Machine-learning estimates for materials that may not exist (not simulated directly):

| crystal | space group | case | functional | remark | result |
|---|---|---|---|---|---|
| amorphous Ge77Pt23 oxide | - | - | ML-r2SCAN+rVV10 | a learned potential made the glass | Young's modulus 48.1 GPa |
| Hg2InGa2AlS8 | C2 | Hg vacancy, in the growth that favours it most | ML-r2SCAN+rVV10 with HSE06 band edges | further charges may be stable | defect formation enthalpy with the Fermi energy at midgap 1.55 eV |
| BGa3N4 | P63mc, #186 | - | ML-r²SCAN | - | average lattice thermal conductivity κL at room temperature without isotope scattering (Boltzmann transport equation, r2SCAN) 70 W/(m K) |
| Hf2ZrGe2 | P4/mbm, #127 | (211)-oriented surface | an ML model of the study of adsorption in HSE06+D4 (starting from r2SCAN's structures) | - | energy of adsorption of CO from the D4-corrected HSE06 hybrid functional -3.05 eV |
| K2GeSe3 | P-1, #2 | Br_Se center, Δμ at the growth limit of lowest defect ΔHf | ML-r2SCAN+rVV10 with HSE06 band edges | further charges may be stable | defect formation enthalpy with the Fermi energy at midgap 1.02 eV |
| Al7Ga8Se7S8 | Pmmm, #47 | - | ML-r2SCAN+rVV10 | - | average lattice thermal conductivity κL at room temperature without isotope scattering (Boltzmann transport equation, r2SCAN) 8.3 W/(m K) |
| BeIr/a-HfO2 gate stack | - | - | ML-r²SCAN | a learned potential made the glass; this method failed a lab check | effective workfunction Φ_eff 4.16 eV |
| Co5GeGa2 | Immm, #71 | - | ML-PBEsol | - | incompressibility 199 GPa |
| CaSc2O4 | P1, #1 | - | ML-r²SCAN | - | optical dielectric constant 4.12 |
| FrCa2PaS4 | P-6m2 | - | ML-r²SCAN | - | predicted energy gap 0.00 eV |
| film of a-Ho0.8Ta0.2O1.7 on Ge | - | - | ML-r2SCAN with hybrid band edges | a learned potential made the glass; this method failed a lab check; 4f levels left out | conduction band lineup (Ho0.8Ta0.2O1.7 measured from Ge) 2.60 eV |
| Ca2LaNi4In2 | C2/m, #12 | - | ML-r²SCAN | - | incompressibility 67 GPa |
| Bi12PdPtSe23 | P-421m | - | ML-r2SCAN+rVV10 | without LO-TO splitting | highest phonon wavenumber at q = 0 (without LO–TO splitting) 228 cm^-1 |
| BaMgCoF6 | C2/c, #15 | - | ML-r2SCAN+U and HSE06 | - | εs 7.1 |
| Ca8TiZnPd5Au2 | P-3m1, #164 | Zn–Pd exchange defect, charge: 0 | ML-r²SCAN | - | energy cost of swapping two nearby atoms 0.06 eV |
| PtBe3O4 | I-42m | - | ML-r²SCAN | - | hole effective mass mp* 1.41 m_e |